This document contains no calculations or measurements, only machine-learned estimates of what each named method would give. Some random noise has been added.

The estimated HSE06 hybrid DFT interstitial-to-cluster binding energy for one chlorine atom in an interstitial position attached to a vacancy with one Ge on neighbouring lattice sites in Si (remark: all defects neutral) is 3.7 eV.
For the Ga2Be2V cluster in diamond cubic silicon, estimated HSE06 hybrid DFT gives the total association energy (energy released when the vacancy and all dopants come together, all species neutral) as 5.5 eV.
Next is O_i-Br_Si in zinc-blende Si0.5Ge0.5 (chemically ordered alloy), where estimated HSE06 hybrid DFT puts the binding energy (positive if they attract) (between neutral defects) at 0.9 eV.
At the estimated HSE06 hybrid DFT level, the stepwise interstitial binding energy for a dopant-vacancy complex of composition Be2V in diamond cubic Si after capturing an interstitial boron atom (remark: all defects neutral) is 4.4 eV.
The predicted vacancy-dopant cluster binding energy (amount by which the neutral cluster lies below all its isolated neutral parts) for the B3CV cluster in diamond-cubic Ge, using estimated HSE06 hybrid DFT, is about 0.7 eV.
Our estimated HSE06 hybrid DFT estimate of the binding energy (positive if they attract) (between neutral defects) for Be on Ge's site next to interstitial H in zinc-blende SiGe (F-43m, an ordered alloy) is 2.0 eV.
If you need the interstitial binding energy (relative to the existing neutral cluster and a distant neutral interstitial, positive if bound) for one nitrogen atom in an interstitial position added to the vacancy-centred As4V cluster in diamond-cubic Ge (Fd-3m), estimated HSE06 hybrid DFT gives 0.6 eV.
Going by estimated HSE06 hybrid DFT, the complex binding energy (> 0 is attractive) for neutral pair from neutral constituents for a defect pair of a H-on-Ge substitution and a Zn-on-Ge substitution in zinc-blende Si<sub>0.5</sub>Ge<sub>0.5</sub> (ordered alloy phase) should be 1.0 eV.
For a system consisting of the Ru–Mn complex (Ru_i–Mn_i) in zinc-blende Si0.5Ge0.5 (F-43m, No. 216, ordered alloy), the estimated HSE06 hybrid DFT pair binding energy (neutral defects, positive = bound) is 0.9 eV.
With estimated HSE06 hybrid DFT, the complex binding energy for neutral pair from neutral constituents (positive means attraction) for a pair made of a Nb interstitial defect and a Mg-on-Si substitution in zinc-blende SiGe (alloy in an ordered configuration) is 1.85 eV.
